Surrogate-model predictions for materials that may not exist (not simulated directly).

At the ML-r2SCAN+rVV10 with HSE06 band edges level, a film of RuAl (110) on LaInO3 (100) shows an electron injection barrier of 1.30 eV.
According to ML-r2SCAN with HSE06 band edges, Tm_Br in C13H18BrClO3 (space group P2_1) (remark: further charges may be stable; 4f levels left out) has a trap level E_t − E_v (0/-) of 4.33 eV.